# Estimates from a network trained on simulations for materials that may not exist

With ML-r²SCAN+rVV10, we obtain for cubic ZrN (100)/tetragonal ZnGeP2 (101) (remark: this method failed a lab check) a work of separation of 1.4 J/m². With ML-r²SCAN+rVV10, we obtain for B1 LiF (100)/defect chalcopyrite ZnIn2Te4 (100) (remark: this method failed a lab check) a work of separation of 0.1 J/m². With ML-r²SCAN+rVV10, we obtain for orthorhombic La3TaO7 (100)/hexagonal MoSe2 (0001) (remark: this method failed a lab check) a work of separation of 0.4 J/m². Calculations on cubic BAs (111)A/tetragonal CuAlS2 (101) with ML-r²SCAN+rVV10 (remark: this method failed a lab check) yield a work of separation of 1.4 J/m². Calculations on hexagonal Ti2AlC (0001)/hexagonal Ru (10-11), coincidence cell 2 with ML-r²SCAN+rVV10 (remark: this method failed a lab check) yield a work of separation of 5.8 J/m². Calculations on MAX-phase V2GaC (0001)/tetragonal WSi2 (110) with ML-r²SCAN+rVV10 (remark: this method failed a lab check) yield a work of separation of 5.4 J/m². With ML-r²SCAN+rVV10, we obtain for rhombohedral PdCoO2 (0001)/trigonal HfTe2 (0001) (remark: this method failed a lab check) a work of separation of 2.1 J/m². Calculations on trigonal Mg3Sb2 (0001)/hexagonal WB2 (0001) with ML-r²SCAN+rVV10 (remark: this method failed a lab check) yield a work of separation of 2.4 J/m². With ML-r²SCAN+rVV10, we obtain for cubic SrS (100)/monoclinic Cu2SnS3 (010) (remark: this method failed a lab check) a work of separation of 0.6 J/m². With ML-r²SCAN+rVV10, we obtain for tetragonal TiAl (110)/cubic InP (110) (remark: this method failed a lab check) a work of separation of 1.8 J/m². Calculations on monoclinic Pb2O3 (10-1)/trigonal B2O3 (01-11) with ML-r²SCAN+rVV10 (remark: this method failed a lab check) yield a work of separation of 0.9 J/m². With ML-r²SCAN+rVV10, we obtain for Fm-3m Pt(100) on Pa-3 RuTe2(110) (remark: this method failed a lab check) a work of separation of 2.8 J/m². Calculations on cubic Co2MnSi (111)/grossite CaAl4O7 (11-1) with ML-r²SCAN+rVV10 (remark: this method failed a lab check) yield a work of separation of 1.9 J/m². Calculations on tetragonal Ba2Nb5O9 (001)/rhombohedral MgB9N (0001) with ML-r²SCAN+rVV10 (remark: this method failed a lab check) yield a work of separation of 1.7 J/m². With ML-r²SCAN+rVV10, we obtain for cubic BaZrO3 (110)/rhombohedral MoS2 (0001) (remark: this method failed a lab check) a work of separation of 0.4 J/m². Calculations on P4/mbm Mo3B2(201) on Fm-3m Li3Sb(111) with ML-r²SCAN+rVV10 (remark: this method failed a lab check) yield a work of separation of 1.6 J/m². Calculations on Fm-3m TiC(100) on Pnma InSbS3(001) with ML-r²SCAN+rVV10 (remark: this method failed a lab check) yield a work of separation of 0.5 J/m². With ML-r²SCAN+rVV10, we obtain for I4/mmm TiAl3(112) on R-3m SrCN2(11-20) (remark: this method failed a lab check) a work of separation of 0.8 J/m². With ML-r²SCAN+rVV10, we obtain for hexagonal K3P (0001)/orthorhombic LaBO3 (100), coincidence cell 2 (remark: this method failed a lab check) a work of separation of 0.6 J/m². Calculations on P6/mmm ZrB2(10-11) on F-43m CdSe(110), fit 2 with ML-r²SCAN+rVV10 (remark: this method failed a lab check) yield a work of separation of 1.4 J/m². Calculations on Cmc21 Ag5SbS4(010) on P63/mmc AuSn(0001) with ML-r²SCAN+rVV10 (remark: this method failed a lab check) yield a work of separation of 1.1 J/m². With ML-r²SCAN+rVV10, we obtain for P6322 Ni3N(0001) on R-3c Al2O3(01-12) (remark: this method failed a lab check) a work of separation of 1.8 J/m². Calculations on Pnma Cd2GeAs4(001) on F-43m GaN(110) with ML-r²SCAN+rVV10 (remark: this method failed a lab check) yield a work of separation of 1.0 J/m². With ML-r²SCAN+rVV10, we obtain for cubic SrN2O6 (111)/trigonal CaMg2Bi2 (10-11) (remark: this method failed a lab check) a work of separation of 0.5 J/m².